Surrogate-model predictions

Al on Si's site next to Be on Si's site in alpha-quartz SiO2 (P3221) was studied in estimated HSE06 (remark: shallow levels aren't counted), where its transition level above valence band (-2/-3) equals 4.8 eV.
Within ML-estimated HSE06, the B(Hf)–Sn(Hf) pair in ferroelectric orthorhombic hafnium(IV) oxide (remark: shallow levels aren't counted) is found to have a transition level above valence band (+2/+1) of 0.56 eV.
The Ta(B)–Y(B) pair in h-boron nitride (P6₃/mmc, hexagonal) was studied in ML-estimated HSE06, where its binding energy (positive if they attract) (Ta_B(-1) + Y_B(0) → Ta_B–Y_B(-1)) equals 1.24 eV.
Within ML-r2SCAN, La migration by the interstitial mechanism in GaP (F-43m) (zinc-blende, charge +3) is found to have a migration barrier of 1.48 eV.
Within ML-r2SCAN, Nb migration by the interstitial mechanism in Ga2O3 (C2/m) (β-phase, charge +2) is found to have a migration barrier of 1.24 eV.
The As(Si)–Niᵢ pair in 4H-carborundum (P6₃mc, hexagonal) was studied in ML-estimated HSE06, where its binding energy (positive if they attract) (between neutral defects) equals 0.82 eV.
The Cᵢ–Liᵢ pair in α-aluminum(III) oxide was studied in ML-estimated HSE06, where its binding energy (positive if they attract) (Fermi level at the conduction band's bottom) equals 1.08 eV.
The Ca(In)–V(P) pair in ZB indium monophosphide was studied in estimated HSE06, where its binding energy (positive if they attract) (between neutral defects) equals 2.03 eV.